A fitted model's guesses (not simulated directly)

[ML-DFT-r2SCAN] Nb₃In/cadmium selenide (101̄0) metal-semiconductor junction: specific interface energy γi = 0.39 J/m^2
[an ML model of a dielectric-dependent hybrid + spin-orbit coupling] Ca₀.₅Sr₀.₅SnO₃/silver tantalate heterostructure, strained to SrZr₀.₂₅Sn₀.₇₅O₃ (001) (remark: this method failed a lab check): conduction band offset ΔEc (positive if lower in Sr₀.₅Ca₀.₅SnO₃) = -0.02 eV